A fitted model's guesses for real and hypothetical materials:

Q: What does ML-r2SCAN+rVV10 give for C5H6F4 [C2/c]?
A: The hole effective mass is 7.2 m_0.

Q: What does ML-r2SCAN+rVV10 give for Na3SI [R32, #155]?
A: The hole effective mass is 4.2 m_0.

Q: What does ML-r2SCAN+rVV10 give for C10H11ClN2O2S [P-1, #2]?
A: The hole effective mass is 9.8 m_0.

Q: What does ML-DFT (r2SCAN) give for C13H9BrF3N [P2_1/m, #11]?
A: The hole effective mass is 6.8 m_0.

Task: estimate the ML-r2SCAN+rVV10 result for HgI3 [C2].
Answer: hole effective mass 1.50 m_0

Q: What does ML-DFT (r2SCAN) give for Ba4Pr2Cu2O9 [P-4n2, #118]?
A: The hole effective mass is 1.32 m_0.

Task: estimate the ML-r2SCAN+U result for Zn3Ni13O16 [P-1, #2].
Answer: hole effective mass 2.33 m_0

Q: What does ML-DFT (r2SCAN) give for CaBe3O4 [P-43m, #215]?
A: The hole effective mass is 2.31 m_0.